an In<sub>0.75</sub>Ga<sub>0.25</sub>As<sub>0.5</sub>P<sub>0.5</sub>/InAsSb (Sb content 25%) heterostructure on a (001) In<sub>0.75</sub>Al<sub>0.25</sub>As substrate was studied in ML-HSE06 + spin-orbit coupling, where its predicted bandgap of the first layer equals 0.78 eV.

a MgS<sub>0.4375</sub>Se<sub>0.4375</sub>Te<sub>0.125</sub>/AlAs heterostructure on a (001) GaAs substrate was studied in ML-HSE06 + spin-orbit coupling, where its predicted bandgap of the first layer equals 2.99 eV.

Within ML-HSE06 + spin-orbit coupling, Hg0.625Zn0.375Se/In0.8125Al0.1875As0.875P0.125 on GaSb(001) is found to have a predicted bandgap of the first layer of 0.361 eV.

an In<sub>0.5625</sub>Al<sub>0.125</sub>Ga<sub>0.3125</sub>As/InGaP (In content 87.5%) heterostructure on a (001) InP substrate was studied in ML-HSE06 + spin-orbit coupling, where its predicted bandgap of the first layer equals 0.78 eV.

a MgSSe (Se content 6.25%)/In<sub>0.625</sub>Ga<sub>0.375</sub>As<sub>0.8125</sub>Sb<sub>0.1875</sub> heterostructure on a (001) GaAs substrate was studied in ML-HSE06 + spin-orbit coupling, where its predicted bandgap of the first layer equals 4.42 eV.

an AlGaSb (Al content 81.25%)/Al<sub>0.5625</sub>Ga<sub>0.4375</sub>As<sub>0.3125</sub>Sb<sub>0.6875</sub> heterostructure on a (001) GaAs substrate was studied in ML-HSE06 + spin-orbit coupling, where its predicted bandgap of the first layer equals 0.63 eV.

an Al<sub>0.5625</sub>Ga<sub>0.4375</sub>As<sub>0.9375</sub>Sb<sub>0.0625</sub>/MgSSe (Se content 31.25%) heterostructure on a (001) GaAs substrate was studied in ML-HSE06 + spin-orbit coupling, where its predicted bandgap of the first layer equals 1.85 eV.

an Al<sub>0.375</sub>Ga<sub>0.625</sub>As<sub>0.5625</sub>Sb<sub>0.4375</sub>/Hg<sub>0.4375</sub>Cd<sub>0.0625</sub>Mg<sub>0.5</sub>S<sub>0.8125</sub>Se<sub>0.125</sub>Te<sub>0.0625</sub> heterostructure on a (110) GaAs substrate was studied in ML-HSE06 + spin-orbit coupling, where its predicted bandgap of the first layer equals 1.00 eV.

an In<sub>0.75</sub>Al<sub>0.25</sub>As<sub>0.875</sub>Sb<sub>0.125</sub>/In<sub>0.0625</sub>Al<sub>0.6875</sub>Ga<sub>0.25</sub>Sb heterostructure on a (001) In<sub>0.0625</sub>Ga<sub>0.9375</sub>Sb substrate was studied in ML-HSE06 + spin-orbit coupling, where its predicted bandgap of the first layer equals 0.472 eV.

MgS0.1875Se0.8125/In0.75Al0.25As on In0.25Al0.75Sb(001) was studied in ML-HSE06 + spin-orbit coupling, where its predicted bandgap of the first layer equals 2.70 eV.

GaAs/Zn0.875Mg0.125S0.125Se0.875 on Si0.25Ge0.75(001) was studied in ML-HSE06 + spin-orbit coupling, where its predicted bandgap of the first layer equals 1.29 eV.

an InAlAs (In content 93.75%)/InGaAs (In content 50%) heterostructure on a (001) In<sub>0.75</sub>Al<sub>0.25</sub>As substrate was studied in ML-HSE06 + spin-orbit coupling, where its predicted bandgap of the first layer equals 0.457 eV.

an InGaAs (In content 43.75%)/In<sub>0.5625</sub>Al<sub>0.4375</sub>As<sub>0.0625</sub>P<sub>0.9375</sub> heterostructure on a (001) Si substrate was studied in ML-HSE06 + spin-orbit coupling, where its predicted bandgap of the first layer equals 0.66 eV.

an In<sub>0.1875</sub>Al<sub>0.8125</sub>As<sub>0.625</sub>Sb<sub>0.375</sub>/AlSb heterostructure on a (001) InP substrate was studied in ML-HSE06 + spin-orbit coupling, where its predicted bandgap of the first layer equals 1.59 eV.

Within ML-HSE06 + spin-orbit coupling, an In<sub>0.5625</sub>Al<sub>0.1875</sub>Ga<sub>0.25</sub>As<sub>0.625</sub>P<sub>0.375</sub>/Hg<sub>0.6875</sub>Mg<sub>0.3125</sub>Se<sub>0.8125</sub>Te<sub>0.1875</sub> heterostructure on a (110) InP substrate is found to have a predicted bandgap of the first layer of 1.11 eV.

an InGaP (In content 62.5%)/GaPSb (Sb content 31.25%) heterostructure on a (001) Al<sub>0.8125</sub>Ga<sub>0.1875</sub>P substrate was studied in ML-HSE06 + spin-orbit coupling, where its predicted bandgap of the first layer equals 1.71 eV.

AlP0.25Sb0.75/In0.875Al0.125P on GaP(001) was studied in ML-HSE06 + spin-orbit coupling, where its predicted bandgap of the first layer equals 0.536 eV.

InAs/In0.8125Al0.1875As on In0.25Al0.75Sb(001) was studied in ML-HSE06 + spin-orbit coupling, where its predicted bandgap of the first layer equals 0.152 eV.

an In<sub>0.4375</sub>Ga<sub>0.5625</sub>As<sub>0.375</sub>Sb<sub>0.625</sub>/In<sub>0.25</sub>Al<sub>0.3125</sub>Ga<sub>0.4375</sub>As<sub>0.25</sub>Sb<sub>0.75</sub> heterostructure on a (001) GaAs substrate was studied in ML-HSE06 + spin-orbit coupling, where its predicted bandgap of the first layer equals 0.326 eV.

an In<sub>0.4375</sub>Al<sub>0.5625</sub>As<sub>0.625</sub>Sb<sub>0.375</sub>/In<sub>0.25</sub>Al<sub>0.75</sub>As<sub>0.25</sub>Sb<sub>0.75</sub> heterostructure on a (110) InAs substrate was studied in ML-HSE06 + spin-orbit coupling, where its predicted bandgap of the first layer equals 1.00 eV.

Within ML-HSE06 + spin-orbit coupling, an Al<sub>0.3125</sub>Ga<sub>0.6875</sub>As<sub>0.25</sub>P<sub>0.75</sub>/AlGaAs (Al content 43.75%) heterostructure on a (001) GaP substrate is found to have a predicted bandgap of the first layer of 1.97 eV.

a SiGe (Ge content 90.625%)/In<sub>0.0625</sub>Al<sub>0.4375</sub>Ga<sub>0.5</sub>As<sub>0.375</sub>P<sub>0.625</sub> heterostructure on a (110) GaAs substrate was studied in ML-HSE06 + spin-orbit coupling, where its predicted bandgap of the first layer equals 0.75 eV.

a GaAs/Zn<sub>0.5625</sub>Cd<sub>0.4375</sub>S<sub>0.6875</sub>Se<sub>0.3125</sub> heterostructure on a (001) GaAs<sub>0.375</sub>P<sub>0.625</sub> substrate was studied in ML-HSE06 + spin-orbit coupling, where its predicted bandgap of the first layer equals 1.43 eV.

Within ML-HSE06 + spin-orbit coupling, an In<sub>0.375</sub>Ga<sub>0.625</sub>As<sub>0.375</sub>Sb<sub>0.625</sub>/In<sub>0.4375</sub>Al<sub>0.0625</sub>Ga<sub>0.5</sub>As<sub>0.875</sub>Sb<sub>0.125</sub> heterostructure on a (001) InP substrate is found to have a predicted bandgap of the first layer of 0.361 eV.

an In<sub>0.125</sub>Al<sub>0.8125</sub>Ga<sub>0.0625</sub>As<sub>0.6875</sub>P<sub>0.3125</sub>/GaPSb (Sb content 18.75%) heterostructure on a (001) GaP substrate was studied in ML-HSE06 + spin-orbit coupling, where its predicted bandgap of the first layer equals 1.61 eV.

an AlAsSb (Sb content 93.75%)/GaAsSb (Sb content 75%) heterostructure on a (110) Zn<sub>0.0625</sub>Cd<sub>0.9375</sub>Se substrate was studied in ML-HSE06 + spin-orbit coupling, where its predicted bandgap of the first layer equals 1.42 eV.

AlP/In0.0625Ga0.9375As on AlP(001) was studied in ML-HSE06 + spin-orbit coupling, where its predicted bandgap of the first layer equals 2.23 eV.

In0.1875Ga0.8125As0.75P0.25/GaAs on In0.5Al0.5P(001) was studied in ML-HSE06 + spin-orbit coupling, where its predicted bandgap of the first layer equals 1.29 eV.

a HgO/Mg<sub>0.25</sub>Cd<sub>0.25</sub>Zn<sub>0.5</sub>O heterostructure on a (10−10) ZnO substrate was studied in ML-HSE06 + spin-orbit coupling, where its predicted bandgap of the first layer equals 1.27 eV.

Within ML-HSE06 + spin-orbit coupling, an In<sub>0.4375</sub>Ga<sub>0.5625</sub>As<sub>0.25</sub>P<sub>0.75</sub>/In<sub>0.3125</sub>Al<sub>0.4375</sub>Ga<sub>0.25</sub>As heterostructure on a (001) GaAs<sub>0.25</sub>Sb<sub>0.75</sub> substrate is found to have a predicted bandgap of the first layer of 0.81 eV.

an InAs/InAlAs (In content 12.5%) heterostructure on a (110) InAs substrate was studied in ML-HSE06 + spin-orbit coupling, where its predicted bandgap of the first layer equals 0.291 eV.

Within ML-HSE06 + spin-orbit coupling, an AlGaSb (Al content 81.25%)/InAlAs (In content 50%) heterostructure on a (001) In<sub>0.125</sub>Ga<sub>0.875</sub>Sb substrate is found to have a predicted bandgap of the first layer of 1.40 eV.